Machine-learning estimates, not calculations

Compound	Symmetry	System	Functional	Result
HfO2	Pca21	interstitial Fe diffusion, polar orthorhombic, charge 0	estimated r2SCAN	hopping barrier for long-range diffusion 1.49 eV
ZnS	F-43m	vacancy-mediated La diffusion, zinc-blende, on Zn's site, paired with a vacancy of Zn, charge -1	surrogate r2SCAN	migration barrier 1.77 eV